Estimates, from a fitted model

Columns: ML-estimated volume per atom V₀ [Å³]; ML-estimated shear modulus [GPa]; ML-estimated formation enthalpy [eV/atom]; ML-estimated room-temperature thermal conductivity [W/(m K)]; ML-estimated Debye temperature θ_D [K]
Eu3Ge2P4 (space group P21/c) 23.9 35 -1.00 2.50 279
Gd3Sc2Yb3O12 13.36 75 -3.83 3.28 433
orthorhombic GdSiRu2Os (space group Cmcm) 16.35 80 -0.51 12.9 302
NdRuSbO 19.04 50 -1.83 6.9 296
GdS12 25.3 9 -0.42 1.37 198
Ga2Ge2Se15C12N12 23.1 6.8 0.26 2.01 172
TiI4O12 14.64 26 -0.78 1.34 279
RbNa2GaAs2 26.5 16 -0.59 1.18 232